At the ML-DFT-r2SCAN level, Zr₂ScGa (I4/mmm, tetragonal) shows a volume-specific absorption cross-section σ_abs/V of a small sphere in H₂O (400–700 nm) of 14.7 μm²/μm³.